Properties predicted by machine learning for real and hypothetical materials (not simulated directly):

rhombohedral MgO6Sr2Te (R-3m) was studied in ML-r2SCAN, where its maximum polar-mode LO frequency ωLO equals 791 1/cm.